Estimated by a model fitted to DFT

Task: estimate the ML-predicted DFT-HSE06 result for Bi on Si's site next to interstitial Mn in 4H-SiC [P63mc] (remark: shallow levels aren't counted).
Answer: (2+/+) double donor level below the conduction band 1.66 eV